Estimated by a model fitted to DFT

compound & symmetry & case & functional & result \\
\hline
theta-aluminum(III) oxide & - & Vac$_\text{Al}$–W$_\text{Al}$ & ML-estimated HSE06 & complex binding energy (isolated defects minus complex) for (W$_\text{Al}$-Vac$_\text{Al}$)$^{+}$ formed from W$_\text{Al}^{2+}$ + Vac$_\text{Al}^{-}$ 3 eV \\
polar orthorhombic hafnium(IV) oxide & Pca2$_1$ & Sc$_\text{Hf}$–S$_\text{O}$ & ML-HSE06 & complex binding energy (isolated defects minus complex) for Fermi level at the host's own trapped hole's level 1.64 eV \\
3C-carborundum & F$\bar{4}$3m & tantalum interstitial migration, 3+ charge state & ML-estimated r2SCAN & migration barrier 2.17 eV \\